Machine-learning estimates, not calculations

Task: estimate the ML-predicted r2SCAN+rVV10 result for a film of V₃Ge(100) (Pm-3n) on Ca₃PN(100) (Pm-3m) (remark: this method failed a lab check: work of separation).
Answer: interfacial work of separation 2.11 J/m^2

Task: estimate the ML-predicted r2SCAN+rVV10 result for a film of MgF₂(100) (P4₂/mnm) on Si₃Ge(112) (P-4m2) [diamond structure (110)].
Answer: interfacial work of separation 0.6 J/m^2

Q: What does ML-predicted r2SCAN+rVV10 give for V(110) on Ti-ended Ti2GaC(0001) (211 MAX structure) (remark: this method has passed no lab check, and failed one on pairs that react)?
A: The interfacial work of separation is 4.7 J/m^2.

Q: What does ML-predicted r2SCAN+rVV10 give for a film of Cu₆Sn₅(110) (C2/c) on FeP₂(101) (Pnnm) (remark: this method failed a lab check: work of separation)?
A: The interfacial work of separation is 1.98 J/m^2.